Estimates from a network trained on simulations for known or invented materials (not first-principles results)

ML-r²SCAN+rVV10 with HSE06 band edges run on TiS3 monolayer supported on Co(10-10) (remark: this method failed a lab check) finished: barrier height Φ_Bn = 0.14 eV
an ML model of the study of adsorption in HSE06+D4 (starting from r²SCAN's structures) run on Mn4BaN3(102) slab (P4/mmm) finished: Cl* adsorption energy ΔE_ads (hybrid DFT, HSE06+D4) = -2.30 eV
ML-r²SCAN+rVV10 run on Pm-3m YbPd(110) on P21/m ZrSe3(001) (remark: this method failed a lab check) finished: work of separation = 1.67 J m-2
ML-DFT-r2SCAN run on Ru3Pt2Pd4 (C2/m) finished: ħω_p = 4.37 eV
ML-DFT-HSE06 run on CaCo3Si2 (P6/mmm) finished: estimated energy band gap = 0.00 eV
ML-r²SCAN+U run on KCdFeAtO6 (P312) finished: effective mass of holes = 6.9 mₑ
ML-r²SCAN on a learned potential's paths run on WInBe9N9 (P21/c), diffusion of interstitial W, ion charge: 2, path: the easiest finished: E_mig = 1.75 eV
ML-DFT-r2SCAN run on FeMg16Si7O32(010) slab (P21/c) finished: specific surface energy = 1.36 J m-2
ML-DFT-r2SCAN run on BeCa3B7H29 (P42/m) finished: electronic part of the relative permittivity (ε_el) = 2.65
ML-DFT-HSE06 run on LaCuO2 (Pnma) finished: estimated energy band gap = 3.51 eV
ML-DFT-r2SCAN run on BaZnBe2F8 (C2/m) finished: static dielectric constant ε_0 = 7.7
ML-DFT-HSE06 run on a-(Al2O3)0.299(SiO2)0.442(SrO)0.143(TiO2)0.117 (remark: a learned potential made the glass) finished: estimated E_gap (incl. tail states) = 4.73 eV
ML-r²SCAN+rVV10 run on film of Ag(001) on Si-terminated RuSi(111) (caesium chloride type) (remark: this method failed a lab check) finished: work of separation = 2.21 J m-2
ML-r²SCAN+rVV10 run on film of Cu3Au(111) on SrMoO4(001) (scheelite type) (remark: this method failed a lab check) finished: work of separation = 0.56 J m-2
ML-r²SCANh run on NaHoF4 (I4/mcm) finished: electronic part of the relative permittivity (ε_el) = 2.15
ML-DFT-r2SCAN run on Ga2AgY (P4/mmm) finished: bulk modulus B_0 = 79 GPa
ML-DFT-r2SCAN run on PbAl2Pd2Ru(210) slab (P4/mmm) finished: work function Φ = 4.38 eV
ML-r²SCAN+rVV10 with HSE06 band edges run on CrB(010)/KYS2(10-14) stack (remark: this method failed a lab check) finished: barrier height Φ_Bn = 0.76 eV
ML-r²SCAN+rVV10 with HSE06 band edges run on I41md NbP(103) on P63/mmc MoTe2(0001) (remark: this method failed a lab check) finished: barrier height Φ_Bn = 0.54 eV
ML-DFT-r2SCAN run on HfCu2O3 (P63cm) finished: shear modulus = 30.2 GPa
ML-DFT-r2SCAN run on FeB3O6 (R-3) finished: estimated energy band gap = 1.75 eV
ML-r²SCAN+rVV10 run on monolayer Bi2Te3 on RhTe2 finished: unrelaxed W_sep = 0.32 J m-2
ML-DFT-HSE06 run on GaBeSbS (R3m) finished: estimated energy band gap = 0.76 eV
ML-DFT-HSE06 run on TiSc4SiO13B2 (P1) (remark: without LO-TO splitting) finished: highest-frequency Γ mode without LO–TO splitting = 1384 cm-1
ML-r²SCAN+rVV10 run on AlTi4N3(0001) deposited on CaO2(001) (remark: this method failed a lab check) finished: work of separation = 6.96 J m-2
ML-r²SCAN+rVV10 run on a-As66Se34 (remark: a learned potential made the glass) finished: elastic modulus = 19.0 GPa
ML-r²SCAN+rVV10 with HSE06 band edges run on ZrSe2 monolayer supported on Os(0001) (remark: this method failed a lab check) finished: barrier height Φ_Bn = 0.39 eV
ML-r²SCAN+D3 run on a-Ge36Si21Se43 (remark: a learned potential made the glass) finished: estimated E_g (without band tails) = 1.45 eV
ML-DFT-r2SCAN run on Cu2Te7Mo2Pt (R3m) finished: shear modulus = 21.7 GPa
ML-r²SCAN+rVV10 with HSE06 band edges run on Pb(100)/AlF3(11-20) stack (remark: this method failed a lab check) finished: barrier height Φ_Bn = 0.99 eV
ML-DFT-HSE06 run on ThZrN3H (P3m1) finished: estimated energy band gap = 2.88 eV
ML-DFT-r2SCAN run on ZrSc2P2 (P4/mbm) finished: bulk modulus B_0 = 115 GPa